crystal & symmetry & theory & vibrational Helmholtz free energy at 50 K [meV/atom] \\
\hline
Sr2AlO3Cl & P4/nmm & ML-r2SCAN+U & 55.7 \\
Sr$_{2}$SeO & No. 166 & ML-r²SCAN & 30.2 \\
CaErTi2Ge2 & F-43m & ML-r²SCAN & 29.6 \\
BaCuGe$_{3}$ & No. 107 & ML-r²SCAN & 23.3 \\
CrPbF$_{6}$ & No. 148 & ML-r²SCAN & 48.7 \\
LiHoTe$_{2}$ & No. 141 & ML-r²SCAN & 20.0 \\
Sr$_{2}$V$_{2}$InAgF$_{18}$ & No. 148 & ML-r²SCAN & 51.0 \\
LaBiO2Te & I4mm & ML-r²SCAN & 34.9 \\
Cs$_{6}$Rb$_{2}$Hg$_{4}$ClF$_{3}$ & No. 156 & ML-r²SCAN & 10.9 \\
Al$_{2}$O$_{2}$(O$_{2}$) & No. 12 & ML-r²SCAN & 94.3 \\
LuSeF & No. 166 & ML-r²SCAN & 32.6 \\
HgMnCr4Se8 & F-43m & ML-r²SCAN & 30.8 \\